Estimated by a model fitted to DFT

Formula; Functional; Remark; Work of separation [J/m²]
Ce(001)–W-terminated WC(0001) interface; ML-r²SCAN+rVV10; this method has passed no lab check, and failed one on pairs that react; 3.4